Rough figures, taken from calculations and perturbed at random

At the approximate HSE06 level, Be on Al's site next to Ga on Al's site in wurtzite AlN (P63mc) shows an association energy (> 0 is attractive) for (Be_Al–Ga_Al)[−1] formed from Be_Al[−1] + Ga_Al[0] of -0.05 eV. At the approximate HSE06 level, the Ca–Hf complex (Ca_Al–Hf_Al) in corundum (Al2O3) shows an association energy (> 0 is attractive) for neutral pair from neutral constituents of 6.44 eV. At the approximate HSE06 level, the C–S complex (C_O–S_O) in α-quartz SiO2 (remark: C_O–S_O(-1) has rearranged away from the named sites) shows an association energy (> 0 is attractive) for (C_O–S_O)[−1] formed from C_O[−1] + S_O[0] of 1.09 eV. At the approximate HSE06 level, the F–Ge complex (F_O–Ge_Y) in cubic Y2O3 (No. 206) shows an association energy (> 0 is attractive) for (F_O–Ge_Y)[+2] formed from F_O[+1] + Ge_Y[+1] of 0.18 eV. At the approximate HSE06 level, O on N's site next to Si on B's site in BN (F-43m) shows an association energy (> 0 is attractive) for Fermi energy at the valence band edge of -0.86 eV. According to approximate HSE06, the Be–Be complex (Be_In–Be_In) in InP has an association energy (> 0 is attractive) for (Be_In–Be_In)[−2] formed from Be_In[−1] + Be_In[−1] of -0.09 eV. According to approximate HSE06, the N–P complex (N_O–P_Si) in zircon (ZrSiO4) has an association energy (> 0 is attractive) for (N_O–P_Si)[−2] formed from N_O[−1] + P_Si[−1] of 0.43 eV. At the approximate HSE06 level, the Y–vacancy complex (Y_Hf–V_O) in monoclinic HfO2 (No. 14) shows an association energy (> 0 is attractive) for neutral pair from neutral constituents of 3.52 eV.